These calculated values have been blurred a little, so none is exact.

Entry for the interface between Tl and InGaAs2(110) (remark: this method failed a lab check: a barrier's change between two contacts on one III–V crystal; this method failed a lab check: a barrier's change between two nitrides or other such compounds on Si or Ge): approximate r2SCAN with HSE06 band edges hole barrier = 0.1 eV.
Next is an amorphous Ca0.8Nb0.2O1.11N0.12 gate dielectric on 4H-SiC (remark: a learned potential made the glass), where approximate r2SCAN with hybrid band edges puts the hole barrier at about 1.9 eV.
For the hole barrier for the interface between Cr and 4H-SiC(000-1) (remark: this method failed its lab check), the approximate r2SCAN with HSE06 band edges value is about 2.2 eV.
Approximate r2SCAN with HSE06 band edges predicts the hole barrier for the interface between CaSi2 and 4H-SiC(000-1) (remark: this method failed its lab check) to be about 0.7 eV.
The approximate r2SCAN with HSE06 band edges data give the hole barrier for crystalline Mo3HfC4 on amorphous HfO2 with 2 O/nm² between them (remark: a learned potential made the glass; doubtful) as 3.4 eV.
Note that the approximate r2SCAN with HSE06 band edges hole barrier for crystalline Ti3Ta on top of amorphous ZrO2 (remark: a learned potential made the glass; doubtful) is about 4.5 eV.
Note on SrRuO3(010) [Pnma] on a Ga2AsP(001) [P-4m2] [zincblende (100)] substrate (remark: this method failed a lab check: a barrier's change between two metals on one substrate): hole barrier with approximate r2SCAN+rVV10 with HSE06 band edges is 1.3 eV.
